Estimates, from a fitted model

Columns: ML-estimated band gap [eV]; ML-estimated shear modulus [GPa]; ML-estimated bulk modulus B [GPa]; ML-estimated melting point [kelvins]
Pt₅NiC₁₇O₁₆ 2.92, 11, 24.3, 753
tetragonal YOBiS₂ (P4/nmm, #129) 1.02, 33, 72, 1472
CsSbS₀.₀₆Te₁.₉₄ 0.56, 9, 16.2, 854
Mo0.97V0.03S2 1.81, 39, 54, 1552
TlGaS1.97N0.03 2.68, 16, 34.1, 1004
La₀.₉₈Sm₀.₀₂CuTeO 2.31, 30, 70, 1724
CaTaN0.97I0.03O2 2.40, 110, 174, 2051
Cu₂Zn₀.₆Cd₀.₄SnS₄ 1.41, 27, 69, 1227
AlNbBa₂Se₆ 1.27, 20, 40.9, 1395
Si₀.₄₁Sn₃.₅₉P₂.₆₅ 0.78, 28, 49.3, 851
EuCuOF 1.92, 34, 85, 1522
ZnGa₂Se₃.₈Te₀.₂ 2.38, 26, 47.0, 1375
Bi₂Te₀.₈S₂.₂ 0.40, 19, 38.9, 988
Cu2ZnGeS1.98Se2.02 1.82, 30, 74, 1202
InAs0.53Sb0.47 0.13, 25, 54, 943
NaAgCO3 3.69, 18, 47.4, 902
ordered CuTe₀.₅S₁.₅ 1.32, 23, 51, 830
VNaK₂S₄ 2.22, 8, 20.3, 967
Ba₀.₇₇Sr₀.₂₃Si₂ 1.22, 30, 37.7, 1473
ZrLi₈P₄ 1.48, 37, 42.5, 1504
GeMo₃As₂Se₉S₃ 1.29, 18, 26.0, 913
Ga₄MgSe₇ 2.70, 21, 43.2, 1259
Rb₃BN₂ 2.66, 10, 28.8, 894
tetragonal KAg₂Sb₀.₈In₀.₂S₄ (I-42m, #121) 2.20, 12, 33.2, 893
Sb₂S₀.₀₆Se₂.₉₄ 1.15, 14, 29.9, 846
Ba₀.₈₅Zn₀.₁₅PS₃ 3.96, 15, 29.8, 1189
Zn4SeS3 3.24, 32, 74, 1826
CaGa₀.₈Al₁.₂Se₂S₂ 3.61, 23, 41.7, 1308
Ga₀.₆In₁.₄CuS₃.₅ 1.71, 26, 64, 1238
monoclinic TaPrO₄ (P2₁/c, #14) 4.21, 71, 157, 2150
Cs₁.₉Rb₀.₁CdSn₂Se₆ 2.01, 9, 16.2, 946
Sr1.87La0.13FeSbO6 (C2/m) 2.36, 70, 161, 1899